compound, method, remark, result
"CdTe0.25S0.75/AlSb0.4375As0.5625 heterojunction, (110) orientation, at the in-plane lattice constant of GaAs", ML-HSE06 with spin–orbit coupling, this method failed a lab check, valence band offset of CdS0.75Te0.25 with respect to AlAs0.5625Sb0.4375 -0.80 eV
"In0.75Ga0.25As0.1875P0.8125/InP0.875As0.125 heterojunction, (001) orientation, at the in-plane lattice constant of GaAs", ML-HSE06 with spin–orbit coupling, this method failed a lab check, valence band offset of In0.75Ga0.25As0.1875P0.8125 with respect to InAs0.125P0.875 -0.04 eV
"InP0.375As0.625/In0.1875Ga0.8125As0.25Sb0.75 heterojunction, (110) orientation, at the in-plane lattice constant of GaSb", ML-HSE06 with spin–orbit coupling, this method failed a lab check, valence band offset of InAs0.625P0.375 with respect to In0.1875Ga0.8125As0.25Sb0.75 -0.61 eV
"ZnS/GaP0.75As0.25 heterojunction, (001) orientation, at the in-plane lattice constant of ZnS", ML-HSE06 with spin–orbit coupling, this method failed a lab check, valence band offset of ZnS with respect to GaAs0.25P0.75 -1.35 eV
"Ga0.75Al0.25As/Ga0.3125Al0.6875As heterojunction, (110) orientation, at the in-plane lattice constant of Ge", ML-HSE06 with spin–orbit coupling, this method failed a lab check, valence band offset of Al0.25Ga0.75As with respect to Al0.6875Ga0.3125As 0.26 eV
AlAs0.875P0.125/Al0.9375Ga0.0625As on GaAs(001), ML-HSE06 with spin–orbit coupling, this method failed a lab check, valence band offset of AlAs0.875P0.125 with respect to Al0.9375Ga0.0625As -0.09 eV
"In0.1875Al0.6875Ga0.125As0.5Sb0.5/CdS heterojunction, (110) orientation, at the in-plane lattice constant of InP", ML-HSE06 with spin–orbit coupling, this method failed a lab check, valence band offset of In0.1875Al0.6875Ga0.125As0.5Sb0.5 with respect to CdS 1.66 eV
InAs/MgSe on GaSb(001), ML-HSE06 with spin–orbit coupling, this method failed a lab check, valence band offset of InAs with respect to MgSe 1.65 eV
"In0.4375Al0.125Ga0.4375P/Al0.4375In0.5625P heterojunction, (110) orientation, at the in-plane lattice constant of GaAs", ML-HSE06 with spin–orbit coupling, this method failed a lab check, valence band offset of In0.4375Al0.125Ga0.4375P with respect to In0.5625Al0.4375P 0.12 eV
Al0.125Ga0.875As0.8125P0.1875/AlAs0.125P0.875 on GaAs(001), ML-HSE06 with spin–orbit coupling, this method failed a lab check, valence band offset of Al0.125Ga0.875As0.8125P0.1875 with respect to AlAs0.125P0.875 0.73 eV
"Mg0.3125Hg0.6875Se/Mg0.8125Zn0.1875Se heterojunction, (001) orientation, at the in-plane lattice constant of InP", ML-HSE06 with spin–orbit coupling, this method failed a lab check, valence band offset of Hg0.6875Mg0.3125Se with respect to Zn0.1875Mg0.8125Se 0.91 eV
"GaN/In0.25Al0.125Ga0.625N heterojunction, (0001) orientation, at the in-plane lattice constant of Mg0.3125Zn0.6875O", ML-HSE06 with spin–orbit coupling, this method failed a lab check, valence band offset of GaN with respect to In0.25Al0.125Ga0.625N -0.11 eV